## Ba2Ce3C3O12F (space group P63/m, No. 176)
ML-r2SCAN results
εs: 14.6

## PdTiCl6 (space group Fdd2)
ML-r2SCAN results
εs: 7.5

## CdRuTeO6 (space group P-31c, No. 163)
ML-r²SCAN and r²SCAN+rVV10 results
εs: 13.1

## GaTaF6 (space group P42/mcm, No. 132)
ML-r²SCAN and r²SCAN+rVV10 results
εs: 15.2

## Ga6Ge4O17 (space group P2/c, No. 13)
ML-r2SCAN results
εs: 10.2

## Y2ThSe5 (space group Pnma, No. 62)
ML-r2SCAN results
εs: 19.4

## BaTiWO6 (space group Pmc21, No. 26)
ML-r²SCANh results
εs: 38.1

## NaCa2BiTi4O12 (space group Pm, No. 6)
ML-r²SCANh results
εs: 70

## Ba2SrHf2O7 (space group I4/mmm, No. 139)
ML-r2SCAN results
εs: 39.8

## Sc2MoO6 (space group P321, No. 150)
ML-r2SCAN results
εs: 42.1

## sodium hexahydroxostannate (space group Amm2, No. 38)
ML-r2SCAN results
εs: 6.40

## Sr2TiO3(TeO3) (space group R3, No. 146)
ML-HSE06 results
εs: 22.4

## BiZn2VO6 (space group Pnma, No. 62)
ML-r2SCAN results
εs: 15.5

## HgErCuS3 (space group Cmcm, No. 63)
ML-r2SCAN results
εs: 19.3

## TiHg(BO3)2 (space group R-3, No. 148)
ML-r2SCAN results
εs: 20.9

## K6Mg3MnCuCl15 (space group P-1, No. 2)
ML-r²SCANh results
εs: 7.8

## Ba3SrCa2Se6 (space group C2/m, No. 12)
ML-r²SCAN and r²SCAN+rVV10 results
εs: 11.7

## Ba3W2O9 (space group C2/c, No. 15)
ML-r²SCANh results
εs: 32.3

## CrTiO3 (space group C2, No. 5)
ML-HSE06 results
εs: 15.5

## FeAcO4 (space group Pm)
ML-r²SCAN+U, with HSE06's ε∞ results
εs: 23.3

## Ge2YSbO6 (space group P21/c, No. 14)
ML-r²SCAN+U and HSE06 results
εs: 12.3

## LaP3O9 (space group C2221)
ML-r2SCAN results
εs: 7.2

## BaP7 (space group P21/c, No. 14)
ML-r2SCAN results
εs: 12.7

## LiYI4 (space group P2/m, No. 10)
ML-r²SCAN+D4 results
εs: 8.7